# Machine-learning estimates for possibly hypothetical materials

ML-r2SCAN on a learned potential's paths run on F8K7Rb [F-43m], interstitial F diffusion, ion charge: -1, path: the easiest finished: diffusion barrier = 0.3 eV
ML-r2SCAN on a learned potential's paths run on As2LaRu2 [I4/mmm], La vacancy diffusion, path: the easiest finished: diffusion barrier = 2.6 eV
ML-r2SCAN on a learned potential's paths run on AgBr6Cu2 [C2/m], Ag vacancy diffusion, path: the easiest finished: diffusion barrier = 0.8 eV
ML-r2SCAN on a learned potential's paths run on N8W5 [P6_3/mmc], N vacancy diffusion, path: the easiest finished: diffusion barrier = 2.9 eV
ML-r2SCAN on a learned potential's paths run on AlGeO6Pa [P-31c], interstitial Pa diffusion, ion charge: 3, path: the easiest finished: diffusion barrier = 2.5 eV
ML-HSE06 on a learned potential's paths run on Ba2N4SrW [Fddd], Sr vacancy diffusion, ion charge: 2, path: the easiest finished: diffusion barrier = 2.2 eV
ML-r2SCAN on a learned potential's paths run on O21Si8Sr5 [C2/c], Sr vacancy diffusion, ion charge: 2, path: the easiest finished: diffusion barrier = 1.6 eV
ML-r2SCAN on a learned potential's paths run on Cu4HgP10 [R3m], Cu vacancy diffusion, ion charge: 1, path: the easiest finished: diffusion barrier = 1.1 eV
ML-HSE06 on a learned potential's paths run on MgBi2O6 [P-31m], Mg migration by the vacancy mechanism, charge: 2, path: the easiest finished: diffusion barrier = 2.2 eV
ML-r2SCAN on a learned potential's paths run on titanium arsenide [P-6m2], As vacancy diffusion, path: the easiest finished: diffusion barrier = 1.9 eV
ML-r2SCAN+rVV10 on a learned potential's paths run on KC6O3MoH2Cl2 [P-1], interstitial K diffusion, ion charge: 1, path: the easiest finished: diffusion barrier = 0.6 eV
ML-r2SCAN on a learned potential's paths run on zinc diarsenide [Pna2_1], Zn vacancy diffusion, ion charge: 2, path: the easiest finished: diffusion barrier = 1.2 eV
ML-r2SCAN+rVV10 on a learned potential's paths run on Rb3SSe2 [P-62m], interstitial Rb diffusion, ion charge: 2, path: the easiest finished: diffusion barrier = 0.3 eV
ML-r2SCAN on a learned potential's paths run on AlGaO3 [P6_3/mmc], interstitial Al diffusion, ion charge: 2, path: the easiest finished: diffusion barrier = 1.4 eV
ML-r2SCAN on a learned potential's paths run on GeLaN5Si2 [Aea2], La vacancy diffusion, ion charge: 3, path: the easiest finished: diffusion barrier = 3.1 eV
ML-r2SCAN+rVV10 on a learned potential's paths run on O [P63/mmc], O migration by the vacancy mechanism, path: the easiest finished: diffusion barrier = 0.6 eV
ML-HSE06 on a learned potential's paths run on CaGeLa2O6 [R-3], interstitial Ca diffusion, ion charge: 2, path: the easiest finished: diffusion barrier = 0.3 eV
ML-r2SCAN on a learned potential's paths run on Ca2Al2O5 [Pmna], Ca migration by the vacancy mechanism, charge: 2, path: the easiest finished: diffusion barrier = 1.4 eV
ML-r2SCAN+rVV10 on a learned potential's paths run on Cs2HgBr3Cl [Immm], Cl migration by the vacancy mechanism, charge: -1, path: the easiest finished: diffusion barrier = 0.5 eV
ML-r2SCAN on a learned potential's paths run on GeMgO5Zr [P-1], interstitial Mg diffusion, ion charge: 2, path: the easiest finished: diffusion barrier = 0.9 eV
ML-r2SCAN on a learned potential's paths run on AgFe2O8Sc [I-4m2], Ag vacancy diffusion, ion charge: 1, path: the easiest finished: diffusion barrier = 1.7 eV
ML-HSE06 on a learned potential's paths run on Al4CaCu8O16Sc3 [P2_13], Al vacancy diffusion, ion charge: 3, path: the easiest finished: diffusion barrier = 2.0 eV
ML-r2SCAN on a learned potential's paths run on Bi2Y [P6/mmm], Bi vacancy diffusion, path: the easiest finished: diffusion barrier = 0.3 eV
ML-r2SCAN on a learned potential's paths run on Co2Ga [I4/mcm], Co vacancy diffusion, path: the easiest finished: diffusion barrier = 1.0 eV
ML-HSE06 on a learned potential's paths run on zinc ferrite [P2_1/m], Fe vacancy diffusion, ion charge: 2, path: the easiest finished: diffusion barrier = 1.1 eV
ML-r2SCAN on a learned potential's paths run on Ga2GdLi3Mg [P-3], Ga vacancy diffusion, path: the easiest finished: diffusion barrier = 1.3 eV
ML-r2SCAN on a learned potential's paths run on C5Ga4Nb2 [R-3m], Ga vacancy diffusion, path: the easiest finished: diffusion barrier = 1.3 eV
ML-r2SCAN on a learned potential's paths run on Mn3OY5 [P6_3/mcm], interstitial O diffusion, path: the easiest finished: diffusion barrier = 1.2 eV
ML-r2SCAN on a learned potential's paths run on SrCO3 [P21/m], O migration by the vacancy mechanism, charge: -2, path: the easiest finished: diffusion barrier = 0.5 eV
ML-HSE06 on a learned potential's paths run on BaO5Sn2 [C2/c], Ba vacancy diffusion, ion charge: 2, path: the easiest finished: diffusion barrier = 2.9 eV
ML-r2SCAN on a learned potential's paths run on LaScGaN3 [Cc], N migration by the vacancy mechanism, charge: -3, path: the easiest finished: diffusion barrier = 1.2 eV
ML-r2SCAN on a learned potential's paths run on cubic pyrochlore calcium pyrotantalate, Ca vacancy diffusion, ion charge: 2, path: the easiest finished: diffusion barrier = 2.1 eV